# Approximate values from a learned model for known or invented materials

[ML-r2SCAN meta-GGA] B2 Ru1 in R-3m: electrical resistivity at 300 K = 24.2 μΩ·cm
[an ML model of the study of adsorption in HSE06+D4 (starting from r2SCAN's structures)] Cs2 I5 O1 U1(116) in I4mm: energy of adsorption of OH from the D4-corrected HSE06 hybrid functional = 1.03 eV
[ML-r2SCAN meta-GGA] Pa1 Si2(105) in I4/mmm: E_vac − EF = 3.84 eV
[ML-r2SCAN meta-GGA] KPbVO4 in Pnma, (010) surface, from the bulk band edges: ionization energy = 6.43 eV
[ML-r2SCAN meta-GGA] melt-quenched amorphous Zr16.7La15.4Si8.5O30.9N28.5 (remark: a learned potential made the glass): low-frequency dielectric constant = 24.1
[ML-r2SCAN+rVV10 with HSE06 band edges] P4/nmm SrTiN2(001) on Fm-3m CaF2(111): valence band lineup (SrTiN2 measured from CaF2) = 6.32 eV
[ML-r2SCAN with HSE06's shift] amorphous Sb17Ge10Se70Si3 (remark: a learned potential made the glass; this method failed a lab check): estimated Tauc gap = 1.50 eV
[ML-r2SCAN+rVV10] melt-quenched amorphous Hf27.79Al5.83Si0.69O65.69 (remark: a learned potential made the glass): density = 8.56 g/cc
[ML-r2SCAN meta-GGA] La1 O12 Ra3 Ta3 in R3m: estimated energy band gap = 3.73 eV
[ML-r2SCAN+rVV10] F1 N1 Sc1 in P4/mmm: estimated energy band gap = 0.00 eV
[ML-r2SCAN on a learned potential's paths] Al8 O14 Si1 in Pmc21, aluminum vacancy migration, ion charge: 2, path: the easiest: diffusion barrier = 1.63 eV
[ML-r2SCAN meta-GGA] AcOBr in P4/nmm: electron effective mass = 0.47 m_0